Compound & Symmetry & Theory & Bulk modulus [GPa] \\
\hline
Mg$_2$UIn$_2$Pd$_8$ & #166 & ML-DFT-r2SCAN & 122 \\